Estimates, from a fitted model

Hint: LuGePS6 has an ML-estimated atomic volume Ω of 20.6 Å^3.
Hint: Cs3Ga20 has an ML-estimated atomic volume Ω of 23.0 Å^3.
Hint: Mg2Bi4PbSe9 has an ML-estimated atomic volume Ω of 25.6 Å^3.
Hint: CaAg4P2 has an ML-estimated atomic volume Ω of 18.94 Å^3.